Values estimated by a neural network for known or invented materials

[ML-r2SCAN] YBi3As4O16 [#13], T/K = 300: k_L (no isotope scattering) = 1.44 W m-1 K-1
[ML-r2SCAN] Ba3Sb2 [#206]: isotopically pure average lattice thermal conductivity at 300 K (r2SCAN, BTE) = 1.09 W m-1 K-1
[ML-r2SCAN] NaCaB6Sb3P4 [#122], temperature: 300: isotopically pure average lattice thermal conductivity at 300 K (r2SCAN, BTE) = 4.9 W m-1 K-1
[ML-r2SCAN+rVV10] SnGeSe2 [Pmc21]: isotopically pure average lattice thermal conductivity at 300 K (r2SCAN, BTE) = 2.06 W m-1 K-1